# Machine-learning estimates for materials that may not exist

| Crystal | Functional | Remark | Result |
|---|---|---|---|
| amorphous 53.8Al$_{2}$O$_{3}$·46.2SiO$_{2}$ | ML-r2SCAN meta-GGA | a learned potential made the glass | estimated E$_{g}$ (with band tails) 4.37 eV |
| amorphous Si62C38 oxynitride with 12% N | ML-HSE06 hybrid DFT | a learned potential made the glass | estimated E$_{g}$ (with band tails) 4.50 eV |
| amorphous 63.2Y$_{2}$O$_{3}$·25.5Ta$_{2}$O$_{5}$·11.3SiO$_{2}$ | ML-r2SCAN meta-GGA | a learned potential made the glass | estimated E$_{g}$ (with band tails) 4.07 eV |
| a-Si$_{10}$As$_{14}$Te$_{44}$Se$_{13}$S$_{19}$ | ML-r²SCAN+D3 | a learned potential made the glass | estimated band gap excluding tail states 1.29 eV |
| amorphous 82.7SiO$_{2}$·12.6TiO$_{2}$·4.7Ta$_{2}$O$_{5}$ | ML-HSE06 hybrid DFT | a learned potential made the glass | estimated E$_{g}$ (with band tails) 5.18 eV |
| amorphous 60GeO$_{2}$·40MgO | ML-r2SCAN meta-GGA | a learned potential made the glass | estimated E$_{g}$ (with band tails) 3.49 eV |
| amorphous Y50Fe26Si24 oxide | ML-r2SCAN meta-GGA | a learned potential made the glass | estimated E$_{g}$ (with band tails) 3.51 eV |
| amorphous Si56Y37Ti7 oxynitride with 9% N | ML-HSE06 hybrid DFT | a learned potential made the glass | estimated E$_{g}$ (with band tails) 4.13 eV |
| amorphous Sc49Si39Ta12 oxide | ML-HSE06 hybrid DFT | a learned potential made the glass | estimated E$_{g}$ (with band tails) 5.33 eV |
| a-Ge$_{26}$Te$_{66}$Se$_{8}$ | ML-HSE06 hybrid DFT | a learned potential made the glass | estimated band gap excluding tail states 1.32 eV |
| a-Ga$_{40}$Ge$_{10}$Se$_{50}$ | ML-r²SCAN+D3 | a learned potential made the glass | estimated band gap excluding tail states 1.87 eV |
| a-Si$_{6}$Sb$_{6}$S$_{88}$ | ML-r²SCAN+D3 | a learned potential made the glass | estimated band gap excluding tail states 2.21 eV |
| amorphous As43Si8S49 | ML-r²SCAN+D3 | a learned potential made the glass | estimated band gap excluding tail states 2.00 eV |
| amorphous 78.8MgO·18.2La$_{2}$O$_{3}$·3Y$_{2}$O$_{3}$ | ML-HSE06 hybrid DFT | a learned potential made the glass | estimated E$_{g}$ (with band tails) 4.61 eV |
| a-Si$_{64}$Te$_{36}$ | ML-HSE06 hybrid DFT | a learned potential made the glass | estimated band gap excluding tail states 1.67 eV |
| amorphous Mg15Ge4Te61Se20 | ML-HSE06 hybrid DFT | a learned potential made the glass | estimated band gap excluding tail states 1.52 eV |
| a-Ge$_{5}$Si$_{7}$As$_{31}$Te$_{46}$Se$_{11}$ | ML-HSE06 hybrid DFT | a learned potential made the glass | estimated band gap excluding tail states 1.55 eV |
| amorphous Ga7Sb7Se70S16 | ML-r²SCAN+D3 | a learned potential made the glass | estimated band gap excluding tail states 1.33 eV |
| amorphous 94SiO$_{2}$·6BaO | ML-HSE06 hybrid DFT | a learned potential made the glass | estimated E$_{g}$ (with band tails) 5.79 eV |
| amorphous As84La16 oxide | ML-r2SCAN meta-GGA | a learned potential made the glass | estimated E$_{g}$ (with band tails) 3.35 eV |
| a-Ge$_{44}$Si$_{12}$S$_{44}$ | ML-r²SCAN+D3 | a learned potential made the glass | estimated band gap excluding tail states 1.56 eV |
| a-As$_{14}$Se$_{27}$S$_{59}$ | ML-r²SCAN+D3 | a learned potential made the glass | estimated band gap excluding tail states 2.00 eV |
| amorphous As29Ga9S44Se18 | ML-r²SCAN+D3 | a learned potential made the glass | estimated band gap excluding tail states 1.74 eV |
| amorphous 70.7SiO$_{2}$·15Ta$_{2}$O$_{5}$·4.8Sc$_{2}$O$_{3}$·9.6MgO | ML-r2SCAN meta-GGA | a learned potential made the glass | estimated E$_{g}$ (with band tails) 3.94 eV |
| amorphous Si45Al27Y19O9 oxide | ML-HSE06 hybrid DFT | a learned potential made the glass | estimated E$_{g}$ (with band tails) 5.79 eV |
| amorphous Co82Si12Y6 oxide | ML-HSE06 hybrid DFT | a learned potential made the glass | estimated E$_{g}$ (with band tails) 3.95 eV |
| amorphous 58.9Ta$_{2}$O$_{5}$·19.6Y$_{2}$O$_{3}$·21.4SiO$_{2}$ | ML-r2SCAN meta-GGA | a learned potential made the glass | estimated E$_{g}$ (with band tails) 3.78 eV |
| a-Ga$_{51}$Sb$_{11}$Te$_{38}$ | ML-r²SCAN+D3 | a learned potential made the glass | estimated band gap excluding tail states 1.35 eV |
| amorphous Al78La22 oxide | ML-HSE06 hybrid DFT | a learned potential made the glass | estimated E$_{g}$ (with band tails) 5.28 eV |
| a-As$_{14}$Sb$_{16}$Se$_{70}$ | ML-r²SCAN+D3 | a learned potential made the glass | estimated band gap excluding tail states 1.28 eV |
| a-As$_{58}$S$_{42}$ | ML-r²SCAN+D3 | a learned potential made the glass | estimated band gap excluding tail states 1.76 eV |
| a-Si$_{16}$As$_{31}$Se$_{53}$ | ML-HSE06 hybrid DFT | a learned potential made the glass | estimated band gap excluding tail states 2.43 eV |